Within ML-r2SCAN+rVV10, amorphous Pb23Te66Si11 (remark: a learned potential made the glass) is found to have an elastic modulus (E) of 20.3 GPa.

Within ML-DFT-r2SCAN, LaGa4Al (space group No. 63) is found to have an ωp of 5.06 eV.